Estimated by a model fitted to DFT

Formula; Symmetry; System; Theory; Migration barrier [eV]
BeO; P63mc; Nb migration by the vacancy mechanism, wurtzite, on Be's site, paired with a vacancy of Be, charge -2; ML-estimated r²SCAN; 2.53
fluorite-type calcium difluoride; -; Sᵢ diffusion, doubly positive; ML-estimated r²SCAN; 1.47
wurtzite aluminium nitride; -; Mnᵢ diffusion, net charge 0; surrogate r²SCAN; 1.25
diamond-cubic elemental silicon; -; interstitial vanadium diffusion, triply positive; ML-estimated r²SCAN; 1.28
monoclinic zirconium oxide; -; Naᵢ diffusion, singly positive; estimated HSE06; 1.99
zircon-type ZrSiO₄; -; Snᵢ diffusion, net charge 0; ML-predicted HSE06; 0.39
4H-carborundum; -; sulfur–vacancy pair moving on the carbon sublattice, doubly negative; ML-estimated HSE06; 4.09
corundum aluminium oxide; -; Sᵢ diffusion, net charge 0; surrogate HSE06; 1.53